Surrogate-model predictions

Compound & Functional & Work of separation [J/m²] \\
\hline
V$_3$B$_2$(100)/Pd$_4$S(110) junction & ML-r2SCAN+rVV10 & 4.55 \\